Estimates for ideal, clean interfaces

When Fm-3m Au(111) on Pnma NiSi(111) is calculated with ML-r²SCAN+rVV10, the work of separation is 2.5 J m-2. We ran ML-r²SCAN+rVV10 on a Ca (001)/Ti-terminated 211 MAX-type Ti$_{2}$GaC (0001) stack (remark: this method has passed no lab check, and failed one on pairs that react) and found that its work of separation is 2 J m-2. When Zn2PN3(100) with a LiCoO2(0001) overlayer is calculated with ML-r²SCAN+rVV10, the work of separation is 1.3 J m-2. We ran ML-r²SCAN+rVV10 on HoTl (100) [Pm$\bar{3}$m]/La$_{3}$TaO$_{7}$ (100) [Cmcm] (remark: this method failed a lab check: work of separation) and found that its work of separation is 1.9 J m-2. When Ag (100) [Fm$\bar{3}$m]/NdSe (100) [Fm$\bar{3}$m] is calculated with ML-r²SCAN+rVV10, the work of separation is 1.3 J m-2. We ran ML-r²SCAN+rVV10 on Ca(111) on TiSi(110) (FeB structure) (remark: this method has passed no lab check, and failed one on pairs that react) and found that its work of separation is 1.9 J m-2. We ran ML-r²SCAN+rVV10 on Al (111) [Fm$\bar{3}$m]/SrNiF$_{6}$ (11$\bar{2}$0) [R$\bar{3}$m] (remark: this method failed a lab check: work of separation) and found that its work of separation is 3.4 J m-2. When LaZn (111) [Pm$\bar{3}$m]/Mo (110) [Im$\bar{3}$m] is calculated with ML-r²SCAN+rVV10, the work of separation is 3 J m-2. When TaB (001) [Cmcm]/BeO (10$\bar{1}$0) [P6$_{3}$mc] is calculated with ML-r²SCAN+rVV10 (remark: this method failed a lab check: work of separation), the work of separation is 2.5 J m-2. We ran ML-r²SCAN+rVV10 on Ti (10$\bar{1}$0) [P6$_{3}$/mmc]/RuGe (100) [P2$_{1}$3] (remark: this method failed a lab check: work of separation) and found that its work of separation is 5 J m-2. When BiAlO$_{3}$ (11$\bar{2}$0) [R3c]/LiB$_{3}$O$_{5}$ (100) [Pna2$_{1}$] is calculated with ML-r²SCAN+rVV10, the work of separation is 1.8 J m-2. We ran ML-r²SCAN+rVV10 on TiB (001) [Pnma]/Ni$_{3}$Sn$_{4}$ (100) [C2/m] and found that its work of separation is 3.4 J m-2. We ran ML-r²SCAN+rVV10 on PtAs$_{2}$ (110) [Pa$\bar{3}$]/Li$_{2}$Se (110) [Fm$\bar{3}$m] and found that its work of separation is 1 J m-2. When P6/mmm SrPd5(11-21) on P4/mbm Nb3Si2(110) is calculated with ML-r²SCAN+rVV10, the work of separation is 4 J m-2. When BaTe$_{3}$ (100) [P$\bar{4}$2$_{1}$m]/NaErS$_{2}$ (0001) [R$\bar{3}$m] is calculated with ML-r²SCAN+rVV10, the work of separation is 0.3 J m-2. When P63/mmc Nb2GaC(0001) on Fd-3m Ge(100) is calculated with ML-r²SCAN+rVV10 (remark: this method failed a lab check: work of separation), the work of separation is 3.2 J m-2. We ran ML-r²SCAN+rVV10 on CoGe (100) [C2/m]/MoB$_{2}$ (01$\bar{1}$2) [R$\bar{3}$m] and found that its work of separation is 3.7 J m-2. We ran ML-r²SCAN+rVV10 on ZrSi$_{2}$ (010) [Cmcm]/Zr$_{2}$Ni (110) [I4/mcm] and found that its work of separation is 4.5 J m-2. When Ir$_{2}$P (111) [Fm$\bar{3}$m]/SrTiO$_{3}$ (100) [Pm$\bar{3}$m] is calculated with ML-r²SCAN+rVV10 (remark: this method failed a lab check: work of separation), the work of separation is 1.2 J m-2. When I-42d CuAlTe2(001) on P42/mnm MgH2(110) is calculated with ML-r²SCAN+rVV10, the work of separation is 0.7 J m-2. When Nb (100) [Im$\bar{3}$m]/Ca$_{2}$Ta$_{2}$O$_{7}$ (100) [Fd$\bar{3}$m] is calculated with ML-r²SCAN+rVV10 (remark: this method failed a lab check: work of separation), the work of separation is 1.6 J m-2. When I4/mmm Ca4Bi2O(001) on Pnnm RuSb2(101) is calculated with ML-r²SCAN+rVV10, the work of separation is 1.2 J m-2. When ZrNi$_{3}$ (0001) [P6$_{3}$/mmc]/Ag$_{2}$BaS$_{2}$ (0001) [P$\bar{3}$m1] is calculated with ML-r²SCAN+rVV10 (remark: this method failed a lab check: work of separation), the work of separation is 1.9 J m-2. We ran ML-r²SCAN+rVV10 on CoPt (001) [P4/mmm]/K$_{2}$PtS$_{2}$ (011) [Immm] (remark: this method failed a lab check: work of separation) and found that its work of separation is 1.3 J m-2.